Values estimated by a neural network for materials that may not exist (not simulated directly):

## crystalline MoScN$_2$–amorphous ZrO$_2$ interface, with 2 interfacial O atoms per nm²
ML-r2SCAN results
remark: a learned potential made the glass
W$_{sep}$ (unrelaxed): 4.00 J m-2

## Ni$_3$La–amorphous HfO$_2$ interface
ML-r2SCAN results
remark: a learned potential made the glass
W$_{sep}$ (unrelaxed): 2.49 J m-2

## Cu$_3$Al–amorphous ZrO$_2$ interface
ML-r2SCAN results
remark: a learned potential made the glass
W$_{sep}$ (unrelaxed): 1.54 J m-2

## Mo3Y on amorphous HfO2
ML-r2SCAN results
remark: a learned potential made the glass
W$_{sep}$ (unrelaxed): 3.18 J m-2

## InV–amorphous SiO$_2$ interface
ML-r2SCAN results
remark: a learned potential made the glass
W$_{sep}$ (unrelaxed): 0.08 J m-2

## Mn$_3$W–amorphous HfSiO$_4$ interface
ML-r2SCAN results
remark: a learned potential made the glass
W$_{sep}$ (unrelaxed): 1.69 J m-2

## largely disordered PtTi–amorphous HfO$_2$ interface
ML-r2SCAN results
remark: a learned potential made the glass
W$_{sep}$ (unrelaxed): 3.97 J m-2

## Ni$_3$Au–amorphous HfO$_2$ interface
ML-r2SCAN results
remark: a learned potential made the glass
W$_{sep}$ (unrelaxed): 1.30 J m-2

## crystalline W3ZrC4 on amorphous Al2O3
ML-r2SCAN results
remark: a learned potential made the glass
W$_{sep}$ (unrelaxed): 1.31 J m-2

## NbRe on amorphous Al2O3
ML-r2SCAN results
remark: a learned potential made the glass
W$_{sep}$ (unrelaxed): 2.70 J m-2

## crystalline PdPt on amorphous SiO2
ML-r2SCAN results
remark: a learned potential made the glass
W$_{sep}$ (unrelaxed): 0.40 J m-2

## Rh$_3$Si–amorphous HfO$_2$ interface
ML-r2SCAN results
remark: a learned potential made the glass
W$_{sep}$ (unrelaxed): 1.57 J m-2

## crystalline Zr$_3$ScN$_4$–amorphous HfO$_2$ interface
ML-r2SCAN results
remark: a learned potential made the glass
W$_{sep}$ (unrelaxed): 2.16 J m-2

## Pd$_3$Cu–amorphous SiO$_2$ interface
ML-r2SCAN results
remark: a learned potential made the glass
W$_{sep}$ (unrelaxed): 0.49 J m-2

## SbY on amorphous Al2O3
ML-r2SCAN results
remark: a learned potential made the glass
W$_{sep}$ (unrelaxed): 1.57 J m-2

## Lu$_3$Zn–amorphous HfO$_2$ interface
ML-r2SCAN results
remark: a learned potential made the glass
W$_{sep}$ (unrelaxed): 4.03 J m-2

## HfPd on amorphous HfO2 with 4.5 O/nm² between them
ML-r2SCAN results
remark: a learned potential made the glass
W$_{sep}$ (unrelaxed): 4.10 J m-2

## Ir$_3$Si–amorphous Al$_2$O$_3$ interface, with 7 interfacial O atoms per nm²
ML-r2SCAN results
remark: a learned potential made the glass
W$_{sep}$ (unrelaxed): 2.16 J m-2

## MoTa–amorphous HfSiO$_4$ interface
ML-r2SCAN results
remark: a learned potential made the glass
W$_{sep}$ (unrelaxed): 1.97 J m-2

## crystalline TiZn–amorphous HfO$_2$ interface, with 4.5 interfacial O atoms per nm²
ML-r2SCAN results
remark: a learned potential made the glass
W$_{sep}$ (unrelaxed): 3.66 J m-2

## VMo–amorphous SiO$_2$ interface
ML-r2SCAN results
remark: a learned potential made the glass
W$_{sep}$ (unrelaxed): 2.06 J m-2

## AgZr–amorphous ZrO$_2$ interface
ML-r2SCAN results
remark: a learned potential made the glass
W$_{sep}$ (unrelaxed): 2.53 J m-2

## Ca$_3$Au–amorphous ZrO$_2$ interface, with 4.5 interfacial O atoms per nm²
ML-r2SCAN results
remark: a learned potential made the glass
W$_{sep}$ (unrelaxed): 3.35 J m-2

## crystalline Ca$_3$Mg–amorphous HfSiO$_4$ interface
ML-r2SCAN results
remark: a learned potential made the glass
W$_{sep}$ (unrelaxed): 2.75 J m-2